Q: What does ML-r2SCAN+rVV10 give for LaAsTe (space group Pnma) (remark: without LO-TO splitting)?
A: The top zone-centre optical mode is 201 1/cm.

Q: What does ML-r2SCAN with HSE06 band edges give for Va_Te in SrMnTeO6 (space group No. 149) (remark: further charges may be stable)?
A: The E(+/0) - E_VBM is 1.79 eV.

Q: What does ML-r²SCAN give for Pt2VAl (space group P4/mmm)?
A: The ħω_p is 3.40 eV.

Q: What does ML-r²SCAN give for a neutral Sn vacancy in TiCuSn (space group P63mc) (Sn-rich)?
A: The E_form is 2.31 eV.

Q: What does ML-r2SCAN+rVV10 give for Fe(110) on OsB2(110) (remark: this method failed a lab check)?
A: The work of separation W_sep is 4.65 J/m^2.

Q: What does ML-GGA-PBEsol give for Sc2Al3Ge (space group No. 166)?
A: The electrical resistivity at 300 K is 20.6 micro-ohm cm.

Q: What does ML-HSE give for NiZnO2(10-14) surface (space group No. 166) (from the bulk band edges)?
A: The ionization energy is 5.77 eV.

Q: What does ML-r²SCAN give for crystalline Mo3Mg in contact with a-Al2O3, with 7 O/nm² at the interface (remark: a learned potential made the glass)?
A: The ideal work of separation with unrelaxed surfaces is 2.31 J/m^2.

Task: estimate the ML-r²SCAN result for AgBiZrO4 (space group Imma).
Answer: bulk modulus K 114 GPa

Task: estimate the ML-r²SCAN result for the iridium–silicon anti-site defect pair in WIrSi (space group No. 62) (charge: 0).
Answer: antisite pair formation energy (nearby sites) 2.46 eV

Q: What does ML-r²SCAN give for the (010) surface of MnCr2Se4 (space group C2/m)?
A: The specific surface energy is 0.80 J/m^2.

Q: What does ML-r²SCAN give for neutral Va_Ta in YSn2TaN4 (space group No. 43) (Ta-rich)?
A: The E_form is 6.79 eV.